A fitted model's guesses for materials that may not exist

monoclinic Mg2YTlTe4 (P2/m) / ML-r2SCAN+rVV10 / G: 24.6 GPa
In0.5625Al0.4375As0.5P0.5/In0.625Al0.375As on InAs(110) / ML-HSE06 with spin–orbit coupling (remark: this method failed a lab check) / CBO (In0.625Al0.375As relative to In0.5625Al0.4375As0.5P0.5): -0.15 eV
rhombohedral FeAl15C12 (R3m), at a temperature of 300 K / ML-DFT-r2SCAN / k_L (no isotope scattering): 19.6 W/mK
orthorhombic SiTe2 (silicon ditelluride) (Ibam), (110)-oriented surface / ML-r2SCAN+rVV10 / E_vac − E_VBM: 5.23 eV
tungsten-nickel-tantalum glass (49 at.% W, 33 at.% Ni and 18 at.% Ta) / ML-DFT-r2SCAN (remark: a learned potential made the glass) / density: 15.98 g/cm^3
orthorhombic BaAu2SnS4 (Pban) / ML-r2SCAN and r2SCAN+rVV10 / static ε_r: 10.9
Si0.625Ge0.375/Al0.5Ga0.5As0.5P0.4375Sb0.0625 interface, pseudomorphic on Si0.5Ge0.5(001) / ML-HSE06 with spin–orbit coupling (remark: this method failed a lab check) / CBO (Al0.5Ga0.5As0.5P0.4375Sb0.0625 relative to Si0.625Ge0.375): 0.28 eV
InAs/In0.125Al0.875As0.375Sb0.625 interface, pseudomorphic on InP(001) / ML-HSE06 with spin–orbit coupling (remark: this method failed a lab check) / VBO (InAs relative to In0.125Al0.875As0.375Sb0.625): -0.09 eV
amorphous Hf24.8Al15.2O35.4N24.6 / ML-DFT-r2SCAN (remark: a learned potential made the glass) / zero-frequency dielectric constant: 18.5
amorphous hafnium-tellurium-sulfur (48 at.% Hf, 31 at.% Te and 21 at.% S) / ML-r2SCAN with HSE06's shift (remark: a learned potential made the glass; this method failed a lab check) / predicted Tauc gap energy E_T: 2.18 eV
monoclinic CsB2InH6Se2 (C2/c) / ML-DFT-r2SCAN / ε_inf: 3.20
monoclinic ordered AgAlTe1.5S0.5 (C2) / ML-r2SCAN+rVV10 / G: 16.8 GPa
film of Ag(111) on CrB-structured TaB(111) / ML-r2SCAN+rVV10 (remark: this method failed a lab check) / work of separation W_sep: 2.57 J m⁻²
trigonal TmHfPd16 (P-31m) / ML-DFT-r2SCAN / intraband plasma frequency: 3.66 eV
bilayer WSe2 / ML-r2SCAN+rVV10 (remark: this method failed a lab check) / ideal work of separation: 0.350 J m⁻²
Tl(0001) on CaWO4(001) (scheelite structure) / ML-r2SCAN+rVV10 with HSE06 band edges / n-SBH: 0.81 eV
monoclinic SrInSbO5 (C2/c) / ML-DFT-r2SCAN / static ε_r: 12.3
tetragonal Al2Ir5GaP2 (P4/mbm), one gallium and one aluminum atom with their lattice sites swapped, charge: 0 / ML-DFT-r2SCAN / site-exchange energy for two neighboring atoms: 0.20 eV
C12H18ClIrO (P-1) / ML-r2SCAN+rVV10 / formation energy from the elements: -0.15 eV atom⁻¹
hexagonal RbMgF3 (rubidium magnesium trifluoride) (P6_3/mmc), lithium atom occupying a magnesium lattice site (Li_{Mg}), at the allowed chemical potentials that minimize its formation energy / ML-r2SCAN with HSE06 band edges (remark: further charges may be stable) / defect formation energy at mid-gap: -1.37 eV
Ca(111)/TiN(100) interface / ML-r2SCAN+rVV10 (remark: this method failed a lab check) / work of separation W_sep: 1.31 J m⁻²
trigonal ScZr2TlB5 (P-3m1) / ML-DFT (LDA) / formation energy from the elements: -0.89 eV atom⁻¹
tetragonal Ba8As5Se (I-4) / ML-r2SCAN+rVV10 / G: 18.4 GPa
YH2(111)/cubic ZnS(111)A interface, lattice match 2 / ML-r2SCAN+rVV10 with HSE06 band edges (remark: this method failed a lab check) / n-SBH: 0.96 eV